Rough figures, taken from calculations and perturbed at random

When the 1NN complex of C substituting for O with La at a site normally held by Hf in HfZrO4 [Pc] (an ordered alloy) is calculated with approximate HSE06, the pair binding energy (C_O(+2) + La_Hf(-1) → C_O–La_Hf(+1)) is 1.06 eV. We ran approximate HSE06 on a complex of a single N atom replacing O and the N_O substitutional defect at nearest-neighbour separation in sinoite (Si2N2O) and found that its complex binding energy for total charge 0 is 0.93 eV. We ran approximate HSE06 on B on Ga's site next to Sn on Ga's site in zinc-blende GaAs [F-43m] and found that its binding energy (positive if they attract) (Fermi level at the valence band's top) is 0.43 eV. We ran approximate HSE06 on Ge on Y's site next to Zr on Y's site in bixbyite Y2O3 and found that its ε(+2/0) above the valence band maximum is 3.88 eV. When Ga on Zr's site next to a vacancy of O in monoclinic ZrO2 is calculated with approximate HSE06, the association energy for Ga_Zr(0) + v_O(+2) → Ga_Zr–v_O(+2) is 0.99 eV. When a complex of Ca replacing a La atom and Si replacing an Al atom in rhombohedral LaAlO3 [R-3c] is calculated with approximate HSE06, the +1/0 level relative to the VBM is -0.54 eV. When a F atom occupying an O site next to a V_Al vacancy in theta-Al2O3 is calculated with approximate HSE06, the +1/0 level below the conduction band minimum is 6.67 eV. We ran approximate r2SCAN on H migration by the interstitial mechanism in SnO2 [P42/mnm] (rutile, charge +1) and found that its migration barrier (along [0 0 1]) is 0.99 eV. We ran approximate HSE06 on a nearest-neighbor pair of a C atom at an interstitial site and a B atom occupying a Si site in silicon and found that its binding energy (positive if they attract) (B_Si(-1) + C_i(+1) → B_Si–C_i(0)) is 1.69 eV. We ran approximate r2SCAN on C_int [+2] in GaP [F-43m] (zinc-blende) and found that its hopping barrier for long-range diffusion (in all three dimensions) is 1.05 eV. We ran approximate HSE06 on the Na_Sr-H_i pair in tetragonal SrTiO3 [I4/mcm] (remark: sensitive to the host's soft mode; the perfect host can distort, which the reference lacks) and found that its pair binding energy at total charge 0 is 0.1 eV. When Ge substituting for Al directly beside Mg at a site normally held by Al in wurtzite AlN [P63mc] is calculated with approximate HSE06, the location of ε(+1/0) above the valence band edge is 0.41 eV. When the nearest-neighbour configuration of one In atom in place of a host Hf atom and the S-on-O substitution in monoclinic HfO2 [P21/c] is calculated with approximate HSE06 (remark: a level of In_Hf–S_O may be missing), the fixed-charge binding energy (q = +3) is 1.93 eV. We ran approximate HSE06 on the As_Si-V_Si pair in zinc-blende SiGe [F-43m] (an ordered alloy) (remark: As_Si–v_Si(+1) can rearrange into a lower defect; at or just beyond a band edge in HSE06) and found that its energy of the +2/+1 transition above the valence band top is -0.32 eV. When La migration by the interstitial mechanism in LiTaO3 [R3c] (rhombohedral, charge +3) is calculated with approximate HSE06, the diffusion barrier (within the (0 0 1) plane) is 4.79 eV. When a complex of P substituting for S and an extra, interstitial H atom in bulk 2H-MoS2 is calculated with approximate HSE06, the binding energy (positive if they attract) (between neutral defects) is 2.67 eV. When phosphorus in place of one carbon atom beside an arsenic atom occupying a carbon site in C [Fd-3m] is calculated with approximate HSE06 (remark: As_C–P_C(0) has rearranged away from the named sites; the host may rearrange around As_C–P_C(0); As_C–P_C(-1) has rearranged away from the named sites; the host may rearrange around As_C–P_C(-1)), the transition level above valence band (0/-1) is 4.12 eV. When Mg on Si's site next to interstitial K in α-quartz SiO2 is calculated with approximate HSE06, the energy released by the reaction Mg_Si(-2) + K_i(+1) → Mg_Si–K_i(-1) is 2.67 eV. When a Ga_Ge substitution beside Ga in place of one Ge atom in rutile GeO2 [P42/mnm] is calculated with approximate HSE06, the transition level above valence band (-1/-2) is 0.45 eV. When the nearest-neighbour pair of a vacancy on the O sublattice and substitutional Sn on the Ga site in β-Ga2O3 is calculated with approximate HSE06 (remark: Sn_Ga–v_O(+3) has rearranged away from the named sites), the thermodynamic charge transition level (+3/+1) from the valence band is 2.52 eV. We ran approximate HSE06 on substitutional N on the Ge site immediately neighbouring N on the Ge sublattice in diamond-cubic Ge [Fd-3m] and found that its E_B (neutral) is 2.48 eV. We ran approximate HSE06 on Li at an interstitial site in the first coordination shell of the Ca_Ga substitutional defect in wurtzite GaN and found that its binding energy in the neutral charge state is 3.72 eV. When an As vacancy paired with the B vacancy in cubic BAs [F-43m] is calculated with approximate HSE06 (remark: v_As–v_B(-1) can rearrange into a lower defect; v_As–v_B can rearrange into a lower defect; v_As(0) can rearrange into a lower defect), the fixed-charge binding energy (q = -1) is 2.2 eV. When Te on the As site next to an extra, interstitial H atom in zinc-blende AlAs is calculated with approximate HSE06, the binding energy (positive if they attract) (Te_As(+1) + H_i(-1) → Te_As–H_i(0)) is 0.64 eV.